Surrogate-model predictions:

According to ML-r2SCAN, SnAgLu [P6$_3$mc] has an ε$_2$^inter(1 eV) of 10.4.
At the ML-r2SCAN level, PdInS$_2$ [C2/m] shows an ε$_2$^inter(1 eV) of 9.7.
At the ML-r2SCAN level, Pd$_4$Sr$_2$CaAs$_2$ [C2/m] shows an ε$_2$^inter(1 eV) of 16.0.
At the ML-r2SCAN level, Zn$_3$Er [Pnma] shows an ε$_2$^inter(1 eV) of 36.7.
At the ML-r2SCAN level, V2W [I4/mmm] shows an ε$_2$^inter(1 eV) of 22.9.
At the ML-r²SCAN+rVV10 level, Nb4Se2S3O3 [P3m1] shows an ε$_2$^inter(1 eV) of 3.13.
According to ML-r2SCAN, V$_7$Ag$_2$Ba$_3$ [R$\bar{3}$m] has an ε$_2$^inter(1 eV) of 33.6.
At the ML-r2SCAN level, Ni$_9$BeSc$_2$ [P4/mmm] shows an ε$_2$^inter(1 eV) of 34.6.